## Al2BMn (space group No. 59)
ML-r²SCAN results
abs(P(E_F)): 0.1 %

## AgCrN4Ti2 (space group No. 12)
ML-GGA-PBEsol results
abs(P(E_F)): 1.0 %